Approximate values from a learned model for possibly hypothetical materials (not simulated directly).

Y2RuAu (P4/mmm) / ML-r²SCAN / resistivity times mean free path along worst axis: 14.2 ×10⁻¹⁶ Ω m²
ScFe2Ga (I4/mmm) / ML-r²SCAN / resistivity times mean free path along worst axis: 19.0 ×10⁻¹⁶ Ω m²
Ga2Pt3Ge2 (C2/m) / ML-r²SCAN / resistivity times mean free path along worst axis: 23.2 ×10⁻¹⁶ Ω m²
Ti6FeAs2 (P-62m) / ML-r²SCAN / resistivity times mean free path along worst axis: 38.5 ×10⁻¹⁶ Ω m²
HfZrGa6 (P4/mmm) / ML-r²SCAN / resistivity times mean free path along worst axis: 11.0 ×10⁻¹⁶ Ω m²
Ga2CuAgBi2 (Pm) / ML-r²SCAN / resistivity times mean free path along worst axis: 19.3 ×10⁻¹⁶ Ω m²
Zr2In3SnGe2 (Pnma) / ML-r²SCAN / resistivity times mean free path along worst axis: 33.7 ×10⁻¹⁶ Ω m²
Ba2ZnIn3 (Cm) / ML-r²SCAN / resistivity times mean free path along worst axis: 37.8 ×10⁻¹⁶ Ω m²
Zr2Pd3Ga (P63/mmc) / ML-r²SCAN / resistivity times mean free path along worst axis: 20.6 ×10⁻¹⁶ Ω m²
Ba2PdGa5 (Cmcm) / ML-r²SCAN / resistivity times mean free path along worst axis: 63 ×10⁻¹⁶ Ω m²
TiCo3Sb3Te5 (P4322) / ML-r²SCAN / resistivity times mean free path along worst axis: 87 ×10⁻¹⁶ Ω m²
NiSn5Te6 (C2/m) / ML-r²SCAN+rVV10 / resistivity times mean free path along worst axis: 73 ×10⁻¹⁶ Ω m²
MnCoRu2 (P4/mmm) / ML-r²SCAN / resistivity times mean free path along worst axis: 10.8 ×10⁻¹⁶ Ω m²
ZrIn2SnTe4 (P4/mmm) / ML-r²SCAN+rVV10 / resistivity times mean free path along worst axis: 171 ×10⁻¹⁶ Ω m²
PdAg2Bi6 (P-31m) / ML-r²SCAN+rVV10 / resistivity times mean free path along worst axis: 18.1 ×10⁻¹⁶ Ω m²
Ba2InZn5 (Amm2) / ML-r²SCAN / resistivity times mean free path along worst axis: 36.9 ×10⁻¹⁶ Ω m²